Machine-learning estimates for real and hypothetical materials

(N2H6)(C2O2N8) (P-1); ML-r2SCAN+rVV10; hole mass 7 m_e
Zr6Sb2N (C2/m), (20-1) surface; ML-DFT (r2SCAN); work function 3.8 eV
Ga2SiTe (I-42d), (110) surface; ML-DFT (r2SCAN); ionization energy 5.0 eV
Ca3In2P4 (Pnnm), point defect Mg(In); ML-r2SCAN+rVV10 with HSE06 band edges (remark: further charges may be stable); transition level above valence band (0/-1) 0.0 eV
CdFr2Se2 (Ibam), point defect V(Fr); ML-r2SCAN+rVV10 with HSE06 band edges (remark: further charges may be stable); transition level above valence band (0/-1) 0.6 eV
GaAs1−xPx (x = 0.4375)–GaAs heterointerface, pseudomorphic on GaAs(110); ML-HSE06 with spin–orbit coupling (remark: this method failed a lab check); electron barrier from the first layer into the second -0.2 eV
AgBiTe3 (R-3m); ML-DFT (PBEsol); phonon-limited resistivity at 300 K 66 μΩ cm
OsPdTi5V5Zn4 (Cmc2_1); ML-DFT (r2SCAN); plasma frequency 1.6 eV